Machine-learning estimates, not calculations

Task: estimate the surrogate HSE result for Cd on Hf's site next to Mg on Hf's site in monoclinic HfO2 (P21/c).
Answer: E_bind (neutral defects, energy cost of separating the pair) 0.95 eV

Task: estimate the ML-HSE result for the complex formed by an arsenic substitutional on gallium and a lithium substitutional on gallium in wurtzite gallium mononitride (P6_3mc).
Answer: E_bind (As_Ga^+2 + Li_Ga^-2 → (As_Ga–Li_Ga)^0, energy cost of separating the pair) 2.11 eV

Q: What does estimated HSE give for the complex formed by a fluorine interstitial defect and a lithium interstitial defect in β-gallium sesquioxide (C2/m)?
A: The E_bind (F_i^0 + Li_i^+1 → (F_i–Li_i)^+1, energy cost of separating the pair) is 0.37 eV.

Task: estimate the ML-estimated HSE result for the complex formed by a lithium substitutional on zinc and a scandium substitutional on indium in indium gallium zinc oxide (InGaZnO4) (P2/m) (an ordered alloy).
Answer: E_bind (Fermi level at the conduction band minimum, energy cost of separating the pair) 0.02 eV

Task: estimate the ML-HSE result for Sb on Si's site next to vanadium (V, which isn't a vacancy) on Si's site in 4H-SiC (P63mc).
Answer: E_bind (Sb_Si^+1 + vanadium_Si^-1 → (Sb_Si–vanadium_Si)^0, energy cost of separating the pair) 0.51 eV

Q: What does ML-HSE give for P on Al's site next to W on Al's site in θ-Al2O3 (C2/m)?
A: The E_bind (neutral defects, energy cost of separating the pair) is 0.73 eV.